Approximate values: calculated results with some random noise added.

[approximate r2SCAN meta-GGA] The migration barrier for 3D diffusion for interstitial O diffusion in rocksalt zirconium nitride is about 2.33 eV.
The approximate r2SCAN meta-GGA result for the segregation energy at the most favourable site of the Al host with Ca solute at T = 550 K is -1.28 eV.
With approximate HSE06 hybrid DFT, the binding energy of the complex (neutral pair from neutral constituents, > 0 is attractive) for Bi on Ge's site next to In on Ge's site in diamond-cubic Ge (Fd-3m) is 1.2 eV.
Note on the Cd-on-Ga or Cd-on-In substitutional defect at the interface of In0.5Ga0.5As on (001) InP (1.43 x 10^14 cm^-2): E_rel (In site, InP interior, main interface site = 0) with approximate r2SCAN meta-GGA is about 0.2 eV.
Entry for the Mo host with In solute at T = 750 K: approximate r2SCAN meta-GGA segregation energy at the most favourable site = about -1.28 eV.
The binding energy of the complex ((Si_{Al}–V_{O})[2+] from Si_{Al}[+] + V_{O}[+], > 0 is attractive) for Si on Al's site next to a vacancy of O in alpha-Al2O3 (R-3c) (remark: Si_Al–v_O can rearrange into a lower defect), according to approximate r2SCAN meta-GGA, is -0.5 eV.
Within approximate r2SCAN meta-GGA, the Em (3D, upper bound) for Hf migration by the interstitial mechanism in ZrSiO4 (I41/amd, zircon-type, charge +4) comes to about 1.85 eV.
Next is Ru(0001) on MgO(110) (rock salt structure) (remark: this method failed a lab check: a work of adhesion's change between two substrates), where approximate r²SCAN+rVV10 puts the W_sep at 2.04 J/m^2.
For a Na–Al defect pair (Na_{i}–Al_{Si}) in quartz (silica) (#154) (remark: the host may rearrange around Al_Si–Na_i(-2); some electrons of Al_Si–Na_i(-2) may be the host's own; the host may rearrange around Na_i(-1)), we find the approximate HSE06 hybrid DFT binding energy of the complex ((Al_{Si}–Na_{i})[2-] from Al_{Si}[-] + Na_{i}[-], > 0 is attractive) to be 0.26 eV.
With the approximate HSE06+SOC functional, the electron barrier from Si0.78125Ge0.21875 into Si0.625Ge0.375 for the interface of Si1−xGex (x = 0.21875) with Si1−xGex (x = 0.375) (substrate: Si(001)) works out to -0.19 eV.
We report the approximate r2SCAN meta-GGA metastable donor level (0/+) above Ev for a Si–N defect pair (Si_{Hf}–N_{O}) in monoclinic ordered Hf0.5Zr0.5O2 (#7, ordered alloy phase) as 1.83 eV.
Question: For the marcasite-type CuSe2(001)/monoclinic Cu2SnS3(010) contact (remark: this method failed a lab check: a barrier's change between two metals on one substrate), what is the Schottky barrier height for electrons in approximate r²SCAN+rVV10 with HSE06 band edges? Answer: 0.36 eV.
Using approximate r2SCAN meta-GGA, we find that the peak energy of the highest guest-atom jump for migration of the C_{O}–V_{O} pair in rutile tin dioxide (neutral charge state, unpaired electrons: 2) (remark: At the lowest form or the saddle a carrier is only weakly bound, and spreads over much of the supercell) is about 1.82 eV.
